Machine-learning estimates, not calculations

gadolinium scandate (110) with a hafnium monosilicide (210) overlayer by ML-r²SCAN+rVV10 (remark: this method failed a lab check: work of separation) -> work of separation per unit area 1.67 J m-2
lead iodide (0001) with a LuIr2(111) overlayer by ML-r²SCAN+rVV10 (remark: this method failed a lab check: work of separation) -> work of separation per unit area 0.97 J m-2
titanium disilicide (111) (Fddd) with a CaAg(001) overlayer by ML-r²SCAN+rVV10 -> work of separation per unit area 1.91 J m-2
tin dioxide (101) with a tungsten diselenide (0001) overlayer by ML-r²SCAN+rVV10 -> work of separation per unit area 0.45 J m-2